Machine-learning estimates for materials that may not exist:

At the ML-r2SCAN+rVV10 level, rhombohedral HgCaI4 (R-3m) shows a predicted minimum direct band gap of 1.94 eV.
At the ML-r2SCAN+rVV10 level, Eu2YScTe4 (P2/m) shows a position of the reflectivity dip of 590 nm.